These calculated values have been blurred a little, so none is exact

HfO2 (Pca21), nearest-neighbor pair of substitutional zirconium on the hafnium sublattice and a F_O substitution | approximate HSE06 | neutral-state association energy 0.61 eV